| Compound | Symmetry | System | Theory | Remark | Transition level above valence band (+1/0) [eV] |
|---|---|---|---|---|---|
| Ba2ZnMoO6 | Fm-3m | Nd on Ba's site | ML-DD-RSH-CAM | further charges may be stable; 4f levels left out | 3.76 |
| YPdBi | #216 | Te at the Bi position | ML-DD-RSH-CAM | further charges may be stable | 0.16 |
| MgSn2O5 | Cmcm | Al on Mg's site | ML-r2SCAN with HSE06 band edges | further charges may be stable | 3.54 |
| ZnCdTe2 | #160 | Cd-on-Te antisite defect | ML-r2SCAN+rVV10 with HSE06 band edges | further charges may be stable | 0.87 |
| K4Ge2O[B4O8(OH)]2 | C2/c | H vacancy | ML-HSE06 | further charges may be stable | 0.70 |
| HfSn2S4 | #55 | Sn self-interstitial | ML-DD-RSH-CAM | further charges may be stable | 1.18 |
| SnPuO3F2 | #63 | Br at the O position | ML-r2SCAN with HSE06 band edges | further charges may be stable | 2.50 |
| YCd2AsSe2 | #164 | Cd self-interstitial | ML-r2SCAN with HSE06 band edges | further charges may be stable | 0.95 |